- a-Si0.7P0.17B0.13O2.02: ML-r2SCAN+rVV10 (remark: a learned potential made the glass) Young's modulus 56 GPa
- 68.4ZrO₂–31.6Nb₂O₅ glass (mol%): ML-r2SCAN+rVV10 (remark: a learned potential made the glass) Young's modulus 105 GPa